ML estimates

Calculations on Sc<sub>2</sub>Zr<sub>6</sub>C<sub>7</sub> (No. 225) with ML-r2SCAN yield a plasma frequency of 2.77 eV.
Calculations on Tb<sub>2</sub>Al<sub>4</sub>Ge<sub>3</sub>S<sub>12</sub> (No. 164) with ML-HSE06 (remark: without LO-TO splitting) yield a top zone-centre optical mode of 536 1/cm.
Calculations on Mg<sub>2</sub>HfO<sub>4</sub> (No. 95) with ML-HSE06 yield an estimated band gap of 6.39 eV.
Calculations on the V<sub>S</sub><sup>0</sup> defect in Ba<sub>4</sub>As<sub>2</sub>S (No. 122) (in the sulfur-rich limit) with ML-r2SCAN+rVV10 yield an E<sub>f</sub> of 5.15 eV.